Estimates, from a fitted model

For each compound: ML-estimated volume per atom V₀ [Å³]; ML-estimated heat of formation [eV per atom]; ML-estimated Debye temperature [K]; ML-estimated melting point [K]
InH4NF4, 9.87, -1.64, 313, 645
Na2CeH6SOF2, 12.19, -1.56, 353, 717
Y5Mg5Al12Fe4O6 (P4/mmm, No. 123), 15.66, -1.23, 489, 1576
YbCu(ReO4)2, 12.66, -2.00, 336, 1248
Ca2NiO2Ag2Se2, 16.80, -1.47, 231, 1461
Na4Zn0.12SiO3.88, 12.82, -2.39, 487, 1254
V3GaH2S10, 19.62, -0.68, 276, 880
Mg3Mn3As2O10, 11.96, -2.31, 504, 1586
P2PtCl2O6, 15.87, -1.64, 258, 692
LuNiAs2, 17.37, -0.86, 265, 1512
RbGaPdO3, 17.06, -1.59, 278, 1341
Se2WO6, 14.45, -1.33, 268, 888
H2CNF, 9.72, -0.46, 265, 246
SnHgF6, 14.79, -2.26, 185, 757
KRbCr2O7, 17.17, -1.93, 234, 723
GaCd, 20.0, -0.01, 175, 387
K2FeAs2H2O6, 14.58, -1.52, 296, 788
PrLaS3, 24.5, -2.41, 287, 1943
Ca3Ge8O28Pd6Se, 12.77, -1.73, 413, 1348
Ca6SiS8, 22.7, -2.11, 379, 1763
RbBGaHSb2O9 (P21/c, No. 14), 12.40, -1.96, 413, 1310
YYb3O6, 14.27, -3.83, 406, 2625
SrFe0.9Ni0.1O2, 13.86, -2.30, 388, 1814
SrTb2In2O7 (P42/mnm, No. 136), 13.80, -2.94, 421, 2149
Nd3In0.94Al0.06C, 26.1, -0.49, 255, 1580
Au(NaF3)2 (P-1, No. 2), 13.54, -1.96, 247, 689
SrDyAgTe3, 30.4, -1.35, 179, 1427
SrAlSbO5, 12.74, -2.74, 475, 1943
Na9AlSiC3Cl2O, 18.49, -0.80, 360, 1038
KZnPdF6, 14.38, -2.24, 289, 932
Ba3HgBi6Se13, 29.7, -0.83, 169, 1142
CsAlP3H5S12, 22.1, -0.55, 203, 580